Values estimated by a neural network for materials that may not exist (not first-principles results).

Q: What does ML-r2SCAN give for the manganese niobium gallium germanide MnNbGa3Ge (P213, #198)?
A: The E_f is -0.18 eV atom⁻¹.

Q: What does an ML model of the study of adsorption in HSE06 (starting from r²SCAN+rVV10's structures) give for an As8Ba12Mg2Te4Ti(100) slab (P2, #3)?
A: The Ead of S using HSE06 is -1.24 eV.

Task: estimate the ML-r2SCAN result for Ta2NbN5 (Cmcm).
Answer: E_f -1.19 eV atom⁻¹

Task: estimate the ML-r²SCAN+rVV10 with HSE06 band edges result for the monolayer Sb2Te3/HfN (100) interface (remark: this method failed a lab check).
Answer: Schottky barrier to the conduction band -0.41 eV

Task: estimate the ML-r2SCAN result for a TaB/GaN (10-10) stack.
Answer: interfacial energy σ 2.29 J/m²

Task: estimate the ML-r²SCAN+rVV10 with HSE06 band edges result for tetragonal MgSiAs2 (110) with a fcc Ni (111) overlayer (remark: this method failed a lab check).
Answer: Schottky barrier to the conduction band 0.65 eV

Task: estimate the ML-r²SCAN+D3 result for non-crystalline germanium-silicon-selenium (15 at.% Ge, 22 at.% Si and 63 at.% Se) (remark: a learned potential made the glass).
Answer: energy of formation -0.30 eV atom⁻¹

Q: What does ML-r²SCAN+rVV10 with HSE06 band edges give for tetragonal Ba2SnO4 (001) with a tetragonal HfSiS (001) overlayer (remark: this method failed a lab check)?
A: The Schottky barrier to the conduction band is 3.45 eV.

Q: What does ML-r²SCAN+rVV10 give for amorphous Sn59Ga20Ag13Al8 oxide (remark: a learned potential made the glass)?
A: The formation energy E_f is -1.81 eV atom⁻¹.

Task: estimate the ML-r2SCAN result for amorphous iron-cobalt-tantalum-gallium (41 at.% Fe, 29 at.% Co, 22 at.% Ta and 8 at.% Ga) (remark: a learned potential made the glass; the modulus is about 15% above a fully relaxed glass's).
Answer: Young's modulus E 153 GPa

Q: What does ML-r²SCAN+rVV10 with HSE06 band edges give for monolayer PtS2 on Pt3Sn(111) (remark: this method failed a lab check)?
A: The Schottky barrier to the conduction band is 1.05 eV.

Q: What does an ML model of a dielectric-dependent hybrid + spin-orbit coupling give for the NaTa0.25Sb0.75O3–NaSbO3 heterointerface grown on SrSnO3(001) (remark: this method failed a lab check)?
A: The CBO (NaSbO3 relative to NaTa0.25Sb0.75O3) is -0.93 eV.

Task: estimate the ML-r2SCAN result for the terbium nickel germanide TbNi5Ge3 (Pnma, #62).
Answer: Drude plasma frequency 2.63 eV

Task: estimate the ML-r²SCAN+rVV10 result for amorphous Fe74Al26 oxynitride with 58% N (remark: a learned potential made the glass).
Answer: Young's modulus E 136 GPa

Task: estimate the ML-r²SCAN+rVV10 result for a Cd (0001)/Y2Si2O7 (110) (thortveitite type) stack (remark: this method failed a lab check).
Answer: work of interfacial separation per unit area 0.55 J/m²

Task: estimate the ML-r2SCAN result for the (211) surface of Pb2BeSi2O7 (P-421m).
Answer: surface energy per unit area 0.85 J/m²